Estimates for ideal, clean interfaces

film of Cu(111) on layered boron nitride-structured BN(0001) by ML-predicted r2SCAN+rVV10 (remark: this method failed its lab check) -> work of separation W_sep 0.42 J/m^2
P6/mmm NbAu2(11-20) on Cmc21 Cs2S3(010) by ML-predicted r2SCAN+rVV10 (remark: this method failed a lab check: work of separation) -> work of separation W_sep 0.54 J/m^2
P4/mmm CoPt(100) on P-3m1 CaO2H2(0001) by ML-predicted r2SCAN+rVV10 (remark: this method failed a lab check: work of separation) -> work of separation W_sep 0.62 J/m^2
Th(100)/hexagonal MoTe2(0001) by ML-predicted r2SCAN+rVV10 (remark: this method failed a lab check: work of separation) -> work of separation W_sep 1.21 J/m^2
Nb5Te4(110)/HfSi2(001) by ML-predicted r2SCAN+rVV10 -> work of separation W_sep 1.75 J/m^2
I41/amd YSi2(001) on Fm-3m GdSb(100) by ML-predicted r2SCAN+rVV10 -> work of separation W_sep 1.39 J/m^2
Im-3m Ta(110) on C2/m Ti8Se3(20-1) by ML-predicted r2SCAN+rVV10 -> work of separation W_sep 4.19 J/m^2
P-6m2 NbN(10-11) on R-3m MgCN2(01-12) by ML-predicted r2SCAN+rVV10 (remark: this method failed a lab check: work of separation) -> work of separation W_sep 1.48 J/m^2
P63mc Ru7B3(0001) on Fd-3m Bi2Ir2O7(111) by ML-predicted r2SCAN+rVV10 -> work of separation W_sep 3.35 J/m^2
Pnma LaCrO3(001) on P31c Si3N4(10-10) by ML-predicted r2SCAN+rVV10 -> work of separation W_sep 4.3 J/m^2
IrGe4(0001)/tetragonal HfO2(101) by ML-predicted r2SCAN+rVV10 (remark: this method failed a lab check: work of separation) -> work of separation W_sep 1.14 J/m^2
Pm-3m HoRh(100) on Cmcm HfSi2(010) by ML-predicted r2SCAN+rVV10 -> work of separation W_sep 4.94 J/m^2
Sc2C(0001)/Hf(0001) by ML-predicted r2SCAN+rVV10 -> work of separation W_sep 3.39 J/m^2
LaRu2(100)/Ta2GaC(0001) by ML-predicted r2SCAN+rVV10 -> work of separation W_sep 4.37 J/m^2
NbAs(103)/NaBr(100) by ML-predicted r2SCAN+rVV10 (remark: this method failed a lab check: work of separation) -> work of separation W_sep 0.33 J/m^2
FePt(001)/TaB2(0001) by ML-predicted r2SCAN+rVV10 -> work of separation W_sep 6.12 J/m^2
BaBiO3(111)/MgGeAs2(001) by ML-predicted r2SCAN+rVV10 -> work of separation W_sep 2.19 J/m^2
Im-3m Na(100) on Pm-3m BaSnO3(110) by ML-predicted r2SCAN+rVV10 (remark: this method failed a lab check: work of separation) -> work of separation W_sep 1.23 J/m^2
fcc Co(100)/Co2Si(001) by ML-predicted r2SCAN+rVV10 -> work of separation W_sep 4.4 J/m^2
In(101) on ZnTiO3(0001) (ilmenite structure) by ML-predicted r2SCAN+rVV10 (remark: this method failed a lab check: a work of adhesion's change between two substrates) -> work of separation W_sep 0.75 J/m^2
P63/mmc Ti2GaC(10-10) on Pmc21 AlGaN2(010) [wurtzite (10-10)] by ML-predicted r2SCAN+rVV10 (remark: this method failed a lab check: work of separation) -> work of separation W_sep 1.61 J/m^2
I4/mmm TiAl3(001) on Pnma YScO3(100) by ML-predicted r2SCAN+rVV10 (remark: this method failed a lab check: work of separation) -> work of separation W_sep 1.78 J/m^2
Nb5B6(010)/NbP(103) by ML-predicted r2SCAN+rVV10 -> work of separation W_sep 4.54 J/m^2
Fm-3m ScSb(100) on P6/mmm TiB2(0001) by ML-predicted r2SCAN+rVV10 -> work of separation W_sep 3.11 J/m^2
V3B4(001)/B13C2(01-15) by ML-predicted r2SCAN+rVV10 -> work of separation W_sep 4.58 J/m^2
ScAl3N4(010) [wurtzite (11-20)]/Rh2O3(100) by ML-predicted r2SCAN+rVV10 -> work of separation W_sep 3.6 J/m^2
CuAu3(100)/PbS(100) by ML-predicted r2SCAN+rVV10 (remark: this method failed a lab check: work of separation) -> work of separation W_sep 1.21 J/m^2
ZrMo2(111)/BaSiO3(001) by ML-predicted r2SCAN+rVV10 (remark: this method failed a lab check: work of separation) -> work of separation W_sep 1.63 J/m^2
Ru(10-11)/TaGe2(10-10) by ML-predicted r2SCAN+rVV10 -> work of separation W_sep 4.59 J/m^2
LaRh(001)/hexagonal Co(0001) by ML-predicted r2SCAN+rVV10 -> work of separation W_sep 2.74 J/m^2
Pt3Te4(0001)/CuAu(001) by ML-predicted r2SCAN+rVV10 -> work of separation W_sep 1.72 J/m^2
InOF(101)/YF3(010) by ML-predicted r2SCAN+rVV10 -> work of separation W_sep 1.34 J/m^2